ML estimates for real and hypothetical materials (not calculations).

ML-r2SCAN+U gives Cu8GeSi3O16 (space group No. 21) a bulk modulus of 122 GPa.